Estimated by a model fitted to DFT

ML-estimated r²SCAN+rVV10 run on perovskite CaSnO3(100) grown on SrHfO3(001) finished: interface separation energy = 3.22 J m⁻²
ML-estimated r²SCAN+rVV10 run on SrRuO3(010) grown on HfRu(111) finished: interface separation energy = 4.34 J m⁻²
ML-estimated r²SCAN+rVV10 run on ScPt3(100) grown on Pt2Si(100) finished: interface separation energy = 3.65 J m⁻²
ML-estimated r²SCAN+rVV10 run on SnTe(100) grown on hexagonal CdS(11-20) finished: interface separation energy = 0.37 J m⁻²
ML-estimated r²SCAN+rVV10 run on I-4 ZnIn2Se4(001) on P-43m Cu3TaTe4(100) finished: interface separation energy = 1.1 J m⁻²
ML-estimated r²SCAN+rVV10 run on P63/mmc Ti2GaC(0001) on P4/nmm BaHCl(001) (remark: this method failed a lab check: work of separation) finished: interface separation energy = 0.94 J m⁻²
ML-estimated r²SCAN+rVV10 run on LaZn5(0001) grown on CoSi2(110) finished: interface separation energy = 2.7 J m⁻²
ML-estimated r²SCAN+rVV10 run on Pm-3m Cu3Au(110) on Cmcm TiSi2(021) finished: interface separation energy = 3.05 J m⁻²
ML-estimated r²SCAN+rVV10 run on WP2(010) grown on Rh(100) finished: interface separation energy = 4.19 J m⁻²
ML-estimated r²SCAN+rVV10 run on Fe(110) grown on In2Ge2O7(010) (remark: this method failed a lab check: work of separation) finished: interface separation energy = 1.68 J m⁻²
ML-estimated r²SCAN+rVV10 run on Ce(001)/W-ended WC(0001) (remark: this method has passed no lab check, and failed one on pairs that react) finished: work of interfacial separation per unit area = 3.45 J m⁻²
ML-estimated r²SCAN+rVV10 run on IrGe4(0001) grown on CoSi(111) finished: interface separation energy = 3.78 J m⁻²
ML-estimated r²SCAN+rVV10 run on Fm-3m VH2(111) on Pnma NiGe(011) finished: interface separation energy = 1.47 J m⁻²
ML-estimated r²SCAN+rVV10 run on MgBr2(0001) grown on KErS2(0001) finished: interface separation energy = 0.19 J m⁻²
ML-estimated r²SCAN+rVV10 run on LaRu2(111) grown on Li2Te(111) (remark: this method failed a lab check: work of separation) finished: interface separation energy = 1.2 J m⁻²
ML-estimated r²SCAN+rVV10 run on Fd-3m HfMo2(100) on C2/m Ni3Sn4(20-1) finished: interface separation energy = 3.8 J m⁻²